At the ML-HSE06 on a learned potential's paths level, O migration by the vacancy mechanism in Bi2O3(SeO4) (P1) (charge: -2, path: the easiest) shows a diffusion barrier of 0.62 eV.
According to ML-r2SCAN meta-GGA, trigonal As2 Sr1 Zn2 (#164) has an electronic contribution to the dielectric constant from r2SCAN of 10.9.
At the ML-r2SCAN meta-GGA level, orthorhombic Cr3 O1 Pd1 (#62) shows a predicted VBM–CBM gap of 0.00 eV.
According to ML-HSE06 + spin-orbit coupling, Cd₀.₂₅Mg₀.₇₅S₀.₆₂₅Se₀.₃₇₅/In₀.₈₁₂₅Al₀.₁₈₇₅As, pseudomorphic on In₀.₂₅Al₀.₇₅As(001) (remark: this method failed a lab check) has a VBM of Cd₀.₂₅Mg₀.₇₅S₀.₆₂₅Se₀.₃₇₅ relative to In₀.₈₁₂₅Al₀.₁₈₇₅As of -1.86 eV.
At the ML-HSE06 hybrid DFT level, hexagonal barium diselenide (#187) shows a predicted VBM–CBM gap of 1.43 eV.
At the ML-HSE06 + spin-orbit coupling level, aluminum arsenide/Al₀.₇₅Ga₀.₂₅N, pseudomorphic on GaN(0001) (remark: this method failed a lab check) shows a VBM of AlAs relative to Al₀.₇₅Ga₀.₂₅N of 1.07 eV.
According to ML-r2SCAN meta-GGA, cubic Co1 Nb6 Pb1 Pt3 (#210) has an E_form of -0.34 eV per atom.
At the ML-r2SCAN meta-GGA level, orthorhombic F8 Na4 Zr1 (#62) shows a CBM effective mass of 13.2 m₀.
At the ML-r2SCAN meta-GGA level, Co5Zn3Al7Ge (R3m) shows a bulk elastic modulus of 135 GPa.
According to ML-r2SCAN+rVV10, a monoclinic Ag2 Cs3 P2 Rb1(111̄) slab (#6) has a surface energy σ of 0.36 J m-2.
According to ML-r2SCAN+rVV10, P4̄m2 AlInAs₂(100) [zincblende (110)] covered by P3̄m1 SrMg₂Bi₂(101̄1) (remark: this method failed a lab check) has an ideal work of separation of 0.56 J m-2.
According to ML-r2SCAN meta-GGA, the (100) surface of U2Mn2Au2N3 (C2/c) has a workfunction of 3.97 eV.
According to an ML model of the study of a defect (r2SCAN, against HSE06's band edges), Cl at an interstitial site (Clᵢ) in monoclinic Al2 Ge2 O7 (#15) (remark: further charges may be stable) has a defect formation energy E_f (EF at midgap, most favorable chemical potentials) of 3.24 eV.
At the ML-r2SCAN+rVV10 level, Pnnm iron diarsenide (001) covered by Imma zinc orthostannate (101) [spinel (111)] (remark: this method failed a lab check) shows an ideal work of separation of 1.66 J m-2.
According to ML-r2SCAN meta-GGA, trigonal Ca1 Cu2 Lu1 Zn2 (#164) has a bulk elastic modulus of 66 GPa.
According to ML-r2SCAN with HSE06 band edges, C at the Sb position (CSb) in triclinic Hf5 K10 Li3 O39 Sb9 (#2) (in the growth environment that most promotes this defect) (remark: further charges may be stable) has a formation energy with the Fermi level at midgap of 3.04 eV.
According to ML-r2SCAN meta-GGA, orthorhombic barium molybdate(VI) (#69) has a direction-averaged coefficient of linear thermal expansion (CLTE) at room temperature of 12.3 ppm/K.
According to ML-r2SCAN meta-GGA, an orthorhombic P1 Th3(011) slab (#62) has a surface energy σ of 1.19 J m-2.
According to ML-r2SCAN+rVV10 with HSE06 band edges, the zinc(101̄0)/1L-MoSe₂ contact (remark: this method failed a lab check) has a Schottky barrier height for electrons of 0.71 eV.
According to ML-r2SCAN meta-GGA, an orthorhombic Cs1 Ga1 P2(010) slab (#19) has an IP of 2.45 eV.
According to ML-r2SCAN+rVV10, Fm-3m LiCl(100) on Pnma YF3(010) (remark: this method failed a lab check) has an ideal work of separation of 0.38 J m-2.
At the ML model of a learned potential level, amorphous Ge₀.₂₇Sb₀.₁₃Te₀.₁₃S₀.₄₇ shows a volumetric mass density of 3.84 g/cc.
According to ML-HSE06 hybrid DFT, Hg3S2Cl2 (I213) has a high-frequency dielectric constant of 4.80.
At the ML-r2SCAN meta-GGA level, Ti₂Ga₃ in contact with 3C-SiC(110) shows an interface energy E_int of 2.08 J m-2.
According to ML-HSE06 hybrid DFT, triclinic Cs2 F11 O2 Sr1 Ta1 U1 (#2) has a predicted VBM–CBM gap of 5.12 eV.
According to ML-HSE06 hybrid DFT, orthorhombic Mn1 Np2 S6 (#71) has a predicted VBM–CBM gap of 0.03 eV.
At the ML-r2SCAN+D4 level, monoclinic Br2 C12 F8 N2 (#14) shows a bulk elastic modulus of 12.3 GPa.
At the ML-r2SCAN meta-GGA level, tetragonal Ir2 Si2 Zr1 (#139) shows a plasma energy ħω_p (r2SCAN) of 4.81 eV.
At the ML-r2SCAN+D3 level, amorphous Ge₀.₀₇As₀.₅₆Se₀.₁₅S₀.₂₂ (remark: a learned potential made the glass) shows a predicted band gap (tail states excluded) of 1.58 eV.
According to ML-r2SCAN meta-GGA, GaZrF7 (P21/c) has a shear elastic modulus of 53 GPa.
According to ML-r2SCAN meta-GGA, cubic Co1 Ta2 W1 (#225) has a bulk elastic modulus of 237 GPa.
At the ML-r2SCAN meta-GGA level, amorphous Sb54Ti30Si16 oxide (remark: a learned potential made the glass) shows a static relative permittivity of 14.6.